These calculated values have been blurred a little, so none is exact

Within approximate DFT-HSE06, diffusion of interstitial Zn in rutile GeO2 (P42/mnm, No. 136) (+2 charge state) is found to have a migration barrier along [0 0 1] of 0.12 eV.
Diffusion of interstitial Mn in zinc oxide ZnO (+2 charge state, unpaired electrons: 5) was studied in approximate DFT-r2SCAN, where its three-dimensional migration energy equals 0.49 eV.
Diffusion of interstitial S in zircon-type ZrSiO4 (I41/amd, No. 141) (+2 charge state) was studied in approximate DFT-r2SCAN, where its migration barrier along [0 0 1] equals 1.2 eV.
Within approximate DFT-HSE06, diffusion of interstitial Hf in magnesium oxide MgO (+2 charge state, unpaired electrons: 2) (remark: If the spin changes on the way, to 0 unpaired electrons, the barrier in r2SCAN could be as low as 0.82 eV; If the spin changes on the way, to 0 unpaired electrons, the barrier in HSE06 could be as low as 0.78 eV) is found to have a three-dimensional migration energy of 1.36 eV.
Within approximate DFT-r2SCAN, migration of the S(O)–V(O) pair in corundum Al2O3 (R-3c, No. 167) (+2 charge state) is found to have a three-dimensional migration energy of 2.19 eV.
Diffusion of interstitial W in bixbyite Sc2O3 (Ia-3, No. 206) (+2 charge state, unpaired electrons: 2) was studied in approximate DFT-HSE06, where its three-dimensional migration energy equals 3.04 eV.
Within approximate DFT-r2SCAN, migration of the Ti(Y)–V(Y) pair in rhombohedral YOF (R-3m, No. 166) (-2 charge state) (remark: In r2SCAN the search met a form with two or more host atoms on other elements' sites, 2.3 eV under the path's top; The lowest form's or the saddle's largest moves, in the smaller cell and then in HSE06, add up to over 0.8 Å, so HSE06's value is less sure) is found to have a migration barrier in the (0 0 1) plane of 3.49 eV.
Diffusion of interstitial As in anatase TiO2 (I41/amd, No. 141) (+5 charge state) was studied in approximate DFT-r2SCAN, where its three-dimensional migration energy equals 2.12 eV.